Estimates for ideal, clean interfaces

surrogate r2SCAN+rVV10 gives tetragonal ZrO₂(100) on antiperovskite K₃OI(100) an interface separation energy of 1.55 J/m².
surrogate r2SCAN+rVV10 predicts that tetragonal WSi₂(110) on cubic CoAl(111) has an interface separation energy of 4.93 J/m².
surrogate r2SCAN+rVV10 predicts that cubic ZrRu(100) on bcc W(111) has an interface separation energy of 5.5 J/m².
surrogate r2SCAN+rVV10 gives hexagonal Pd₂Si(101̄0) on tetragonal LuVO₄(100) (remark: this method failed a lab check: work of separation) an interface separation energy of 0.94 J/m².
surrogate r2SCAN+rVV10 predicts that cubic ThN(100) on stannite Cu₂CdGeTe₄(110) (remark: this method failed a lab check: work of separation) has an interface separation energy of 1.87 J/m².
surrogate r2SCAN+rVV10 gives hexagonal Ti(0001) on cubic NdB₆(111) an interface separation energy of 3.94 J/m².
surrogate r2SCAN+rVV10 gives orthorhombic TiSi(210) on orthorhombic InI(010) (remark: this method failed a lab check: work of separation) an interface separation energy of 0.83 J/m².
surrogate r2SCAN+rVV10 gives orthorhombic OsP₂(010) on trigonal AlPO₄(0001) an interface separation energy of 1.19 J/m².
surrogate r2SCAN+rVV10 gives W(110)/ScN(001) (rock salt type) (remark: this method failed its lab check) a work of interfacial separation per unit area of 2.39 J/m².
surrogate r2SCAN+rVV10 gives cubic NbC(100) on hexagonal KSnAs(101̄0) (remark: this method failed a lab check: work of separation) an interface separation energy of 0.76 J/m².
surrogate r2SCAN+rVV10 predicts that P-421m BaS3(100) on P-3m1 Hf2N2S(0001) has an interface separation energy of 0.6 J/m².
surrogate r2SCAN+rVV10 gives trigonal SiTe₂(011̄1) on trigonal Sb₂Te(0001) an interface separation energy of 0.25 J/m².
surrogate r2SCAN+rVV10 predicts that hexagonal MnSb(101̄0) on hexagonal NbSi₂(101̄0) has an interface separation energy of 2.1 J/m².
surrogate r2SCAN+rVV10 gives Ir(001)/Ti-terminated Ti₂SnC(0001) (211 MAX type) (remark: this method has passed no lab check, and failed one on pairs that react) a work of interfacial separation per unit area of 6.81 J/m².
surrogate r2SCAN+rVV10 gives trigonal HfTe₂(0001) on fcc Au(100) an interface separation energy of 0.84 J/m².
surrogate r2SCAN+rVV10 predicts that tetragonal Hf₂Si(101) on tetragonal Ni₂B(101) has an interface separation energy of 4.58 J/m².
surrogate r2SCAN+rVV10 predicts that hexagonal YCu₅(101̄0) on half-Heusler LiZnN(110) (remark: this method failed a lab check: work of separation) has an interface separation energy of 2.36 J/m².
surrogate r2SCAN+rVV10 predicts that C15 HfMo₂(111) on orthorhombic Ti₆Ge₅(110) has an interface separation energy of 4.53 J/m².
surrogate r2SCAN+rVV10 predicts that R-3m Bi(01-15) on Cmcm BaZnOS(001) (remark: this method failed a lab check: work of separation) has an interface separation energy of 0.37 J/m².
surrogate r2SCAN+rVV10 gives hexagonal Nb₂GaC(0001) on hexagonal MoS₂(0001) (remark: this method failed a lab check: work of separation) an interface separation energy of 2.39 J/m².
surrogate r2SCAN+rVV10 predicts that fcc Cu(111) on orthorhombic AuSn₄(110) has an interface separation energy of 2.09 J/m².
surrogate r2SCAN+rVV10 gives pyrochlore La₂Zr₂O₇(110) on rhombohedral B₆As(101̄1) an interface separation energy of 0.97 J/m².
surrogate r2SCAN+rVV10 predicts that Pmmn Cu3Sn(100) on P63/mmc WSe2(0001) (remark: this method failed a lab check: work of separation) has an interface separation energy of 0.55 J/m².
surrogate r2SCAN+rVV10 predicts that P63/mmc NiSb(0001) on I41/amd YPO4(100) (remark: this method failed a lab check: work of separation) has an interface separation energy of 1.09 J/m².